Estimates for ideal, clean interfaces

surrogate r2SCAN+rVV10 predicts that a Ta(110) [Im-3m]/Ag(100) [Fm-3m] junction has a work of separation of 3.05 J m-2.
surrogate r2SCAN+rVV10 gives a Pt(100) [Fm-3m]/Tc(10-11) [P6_3/mmc] junction a work of separation of 5.64 J m-2.
surrogate r2SCAN+rVV10 gives Na(110) deposited on Ti-terminated aluminium diboride-structured TiB2(0001) (remark: this method has passed no lab check, and failed one on pairs that react) a work of separation of 1.61 J m-2.
surrogate r2SCAN+rVV10 gives a NiAs(10-10) [P6_3/mmc]/Al2O3(01-12) [R-3c] junction (remark: this method failed a lab check: work of separation) a work of separation of 0.44 J m-2.
surrogate r2SCAN+rVV10 gives an AlF3(10-14) [R-3c]/C(110) [Fd-3m] junction a work of separation of 0.32 J m-2.
surrogate r2SCAN+rVV10 predicts that a Cu(110) [Fm-3m]/Ti3Se4(11-20) [P6_3/m] junction has a work of separation of 1.13 J m-2.
surrogate r2SCAN+rVV10 gives a WTe2(001) [Pmn2_1]/GeO2(100) [P4_2/mnm] junction (remark: this method failed a lab check: work of separation) a work of separation of 0.27 J m-2.
surrogate r2SCAN+rVV10 predicts that a Tc(0001) [P6_3/mmc]/V3B4(110) [Immm] junction has a work of separation of 4.77 J m-2.